Estimates, from a fitted model

# ML-estimated enthalpy of formation [eV/atom]; ML-estimated Debye temperature [kelvins]
SIr (Pm-3m) -0.25 285
cubic Mg0.11Ni0.89O (Fm-3m, #225) -1.44 617
Y0.19Sb0.81O2 -2.00 418
tetragonal LuOF (lutetium oxide fluoride) (P4/nmm, #129) -4.15 375
BaAgI3 -1.40 118
SiFeCu2 -0.12 440
TaH3 -0.02 403
Cd2Ge 0.01 231
Ta3Pb 0.02 185
orthorhombic Ga2SiO4F2 (Pnma, #62) -2.82 608
NaAg2O2 -0.62 221
HoZn4 -0.37 309
Ni2C2 0.16 559
Ba3O5 -2.35 299
K2PtO3 -1.26 294
Zn3SbN -0.05 267
NdO2 (neodymium dioxide) -3.24 412
Co59Au41 0.09 271
TlBr3 (Pnma) -0.58 105
LiBaN -0.57 239
Fe1.6Cr0.4N0.91 -0.24 510
Li2SiF6 -3.43 468
Ca3NiBr8 -1.89 169
ScSn -0.75 308